Al$_{2}$Co$_{2}$Si in Pmmn; ML-r2SCAN; lowest plasmon 19.7 eV
Ti4Ga9Si2HC2 in Cm; ML-r2SCAN; lowest plasmon 16.4 eV
AlAu$_{4}$Y in P2/m; ML-r2SCAN; lowest plasmon 11.5 eV
Sb4Sn3 in R-3m; ML-r2SCAN; lowest plasmon 14.6 eV
La$_{3}$Sb$_{2}$Se in Immm; ML-r²SCAN+rVV10; lowest plasmon 0.8 eV
Ga$_{3}$Au$_{4}$PtLa$_{2}$ in P$\bar{4}$m2; ML-r2SCAN; lowest plasmon 12.0 eV
Zr2W3Re in P63/mmc; ML-r2SCAN; lowest plasmon 18.2 eV
NbAmBaO in Pmma; ML-r²SCAN+rVV10; lowest plasmon 9.8 eV
Al$_{9}$Au$_{2}$Pr$_{3}$ in Immm; ML-r2SCAN; lowest plasmon 13.9 eV
Cu$_{2}$NiW in Pm; ML-r2SCAN; lowest plasmon 15.1 eV
Ir$_{3}$NbY$_{2}$Ca$_{2}$ in P4/mmm; ML-r2SCAN; lowest plasmon 12.0 eV
Pd$_{3}$Ca$_{2}$As$_{3}$ in Immm; ML-r2SCAN; lowest plasmon 14.6 eV
Au$_{3}$Ir$_{2}$Zr$_{3}$ in P$\bar{6}$2m; ML-r2SCAN; lowest plasmon 12.8 eV
Ru$_{3}$Ni$_{4}$Ge in P4/mmm; ML-r2SCAN; lowest plasmon 18.6 eV
YGe$_{6}$Pt$_{12}$ in Cmcm; ML-r2SCAN; lowest plasmon 17.3 eV
MgAl3Si4 in Im-3m; ML-r2SCAN; lowest plasmon 16.1 eV
Cu$_{2}$Y$_{2}$Ge in I$\bar{4}$; ML-r2SCAN; lowest plasmon 13.8 eV
SnZr in Pm$\bar{3}$m; ML-r2SCAN; lowest plasmon 15.6 eV
Sr$_{2}$ZrHf in Cmcm; ML-r2SCAN; lowest plasmon 9.1 eV
W$_{2}$Mn$_{2}$TiTa$_{2}$Zr in R$\bar{3}$; ML-r2SCAN; lowest plasmon 19.2 eV
In$_{2}$SrBa$_{2}$ in C2/m; ML-r2SCAN; lowest plasmon 8.9 eV
Ir$_{6}$Ga$_{5}$YSr$_{5}$ in P3; ML-r2SCAN; lowest plasmon 12.0 eV
CuRhLa$_{2}$Si$_{2}$ in P$\bar{6}$m2; ML-r2SCAN; lowest plasmon 13.4 eV
Ga$_{5}$AgY$_{2}$ in Cmcm; ML-r2SCAN; lowest plasmon 13.6 eV